Estimates from a network trained on simulations for real and hypothetical materials.

amorphous Ta19.8Ga8.7Ti3.9O62.2N5.4 by ML-r2SCAN+rVV10 (remark: a learned potential made the glass) => energy of formation -2.7 eV per atom
CdSe3Zn2 [Fdd2, orthorhombic], at 300 K by ML-r2SCAN meta-GGA => kL (no isotope scattering) 5 W/(m·K)
In in Pt at 800 K by ML-r2SCAN meta-GGA => free energy change per solute atom on segregation from the bulk to grain boundaries -0.2 eV
As2CaRh [I4/mmm, tetragonal] by ML-r2SCAN meta-GGA => plasma frequency ωp 4.8 eV
crystalline IrRu–amorphous HfO2 interface, interfacial oxygen 4.5 nm⁻² by ML-r2SCAN meta-GGA (remark: a learned potential made the glass) => unrelaxed W_sep 1.7 J m-2
MgPd6Te2 [P-62m, hexagonal] by ML-r2SCAN meta-GGA => plasma frequency ωp 3.7 eV
Au2Pd5Sm2 [P4/mmm, tetragonal] by ML-r2SCAN meta-GGA => ΔEf -0.8 eV per atom
Au2F12HfSn [Pmn21, orthorhombic] by ML-r2SCAN+rVV10 => predicted bandgap energy 1.8 eV
Nb4O12Rb3 [P1, triclinic] by ML-HSE06, on the structure from r2SCAN => high-frequency dielectric constant 4.3
amorphous La39Ti36Al25 oxide by ML-r2SCAN+rVV10 (remark: a learned potential made the glass) => energy of formation -3.5 eV per atom
ScCoIrGe2 [I-4m2] by ML-r2SCAN meta-GGA => bulk elastic modulus 153 GPa
GaAs1−xSbx (x = 0.5625)/InAs1−xPx (x = 0.5) heterostructure, strained to InP (001) by ML-HSE06 with spin–orbit coupling (remark: this method failed a lab check) => barrier height for electrons going from GaAs0.4375Sb0.5625 to InAs0.5P0.5 -0.4 eV
C6Co2Gd (121) surface [Immm, orthorhombic] by ML-r2SCAN meta-GGA => γ_surf 1.0 J m-2
1L SnSe supported on Pt(100) by ML-r2SCAN+rVV10 with HSE06 band edges (remark: this method failed a lab check) => n-type barrier height 0.7 eV
Nb2O5(111) covered by Ba(110) by ML-r2SCAN+rVV10 (remark: this method failed a lab check) => ideal work of separation 2.1 J m-2
amorphous Si68La24Sc8 oxynitride with 20% N by ML-r2SCAN meta-GGA (remark: a learned potential made the glass) => ΔEf -2.8 eV per atom